Compound	Symmetry	Functional	Bulk modulus B [GPa]
ReMnCo2	Ama2	ML-DFT (r2SCAN)	207
Hf3Rh4Ni4	Immm	ML-DFT (r2SCAN)	206
Au3Zn2Ti2	C2/m	ML-DFT (r2SCAN)	136
CaLa2Ga2	I4/mmm	ML-DFT (r2SCAN)	41.4
KAgLu2O4	P-6m2	ML-DFT (r2SCAN)	100
KC7Te3	P6/m	ML-r2SCAN+rVV10	51.7
TaCo2Zn	Fm-3m	ML-DFT (r2SCAN)	197
SiZrScRh	F-43m	ML-DFT (r2SCAN)	139